Q: What does ML-r²SCAN+rVV10 give for P21/c Co2Al9(001) on Pm-3n Mo3Ge(110) (remark: this method failed a lab check)?
A: The work of separation W_sep is 4.9 J m-2.

Q: What does ML-DFT (r2SCAN) give for Ba3LaSc2Sb6Pd2Pt6 (space group Cmm2, #35)?
A: The rigidity modulus is 37 GPa.

Q: What does ML-DFT (r2SCAN) give for the (001) surface of Tl2HfTe3 (space group P21/m)?
A: The E_surf is 0.1 J m-2.

Q: What does an ML model of the study of a defect (r²SCAN+rVV10, against HSE06's band edges) give for interstitial hydrogen (H_i) in ordered Mg0.5Cd0.5SiAs2 (space group I-4, #82) (remark: further charges may be stable)?
A: The defect formation energy at mid-gap under the most favorable growth conditions is 1.7 eV.

Q: What does ML-HSEsol give for Tl2TeBr2Cl4 (space group I4/m, #87)?
A: The static dielectric constant κ is 21.

Task: estimate the ML-r²SCAN+rVV10 result for Fe(110) on RuO2(101) (rutile structure) (remark: this method failed a lab check).
Answer: work of separation W_sep 3.6 J m-2

Task: estimate the ML-r²SCAN+rVV10 result for Si0.63Ti0.22Al0.15O1.925 glass (remark: a learned potential made the glass).
Answer: dens. 2.5 g cm⁻³

Q: What does ML-DFT (r2SCAN) give for OsO2 on ZnSe(001)?
A: The interfacial energy σ is -0.2 J m-2.